Neural-network predictions for materials that may not exist (not calculations)

1. cubic Ba₂MgTaO₆ (space group Fm3̄m, #225): ML-r2SCAN meta-GGA bare Drude plasma energy 1.81 eV
2. trigonal Mg₄MoPtRh₂ (space group P31m, #157): ML-r2SCAN meta-GGA bare Drude plasma energy 3.98 eV
3. tetragonal HfTiGa₈ (space group P4/nmm, #129): ML-r2SCAN meta-GGA bare Drude plasma energy 5.29 eV
4. orthorhombic RhIr₂Pt (space group Pmm2, #25): ML-r2SCAN meta-GGA bare Drude plasma energy 7.81 eV
5. tetragonal IrZnBi (space group I4/mmm, #139): ML-r2SCAN meta-GGA bare Drude plasma energy 4.54 eV
6. Ca6RhBi5 (space group Cmmm): ML-r²SCAN+rVV10 bare Drude plasma energy 3.89 eV
7. Rh10GeAs4 (space group R-3m): ML-r2SCAN meta-GGA bare Drude plasma energy 6.15 eV
8. Fe2CoSi2 (space group P-4m2): ML-r2SCAN meta-GGA bare Drude plasma energy 2.93 eV
9. tetragonal Al₂In₂SiSn (space group P4̄2m, #111): ML-r2SCAN meta-GGA bare Drude plasma energy 6.24 eV
10. hexagonal Y₂CaScSe₄ (space group P6₃/m, #176): ML-r2SCAN meta-GGA bare Drude plasma energy 2.56 eV
11. orthorhombic Y₂Ca (space group Pnma, #62): ML-r2SCAN meta-GGA bare Drude plasma energy 1.76 eV
12. orthorhombic BaLaPd₂ (space group Pbcm, #57): ML-r2SCAN meta-GGA bare Drude plasma energy 3.21 eV
13. orthorhombic RhBa₃Sn₂ (space group Pmc2₁, #26): ML-r2SCAN meta-GGA bare Drude plasma energy 1.74 eV
14. tetragonal ZnNiFeSn₂ (space group I4̄m2, #119): ML-r2SCAN meta-GGA bare Drude plasma energy 3.14 eV
15. tetragonal La₃Au₄Ag (space group P4/mmm, #123): ML-r2SCAN meta-GGA bare Drude plasma energy 4.33 eV
16. monoclinic Pt₄GaSn (space group C2/m, #12): ML-r2SCAN meta-GGA bare Drude plasma energy 6.26 eV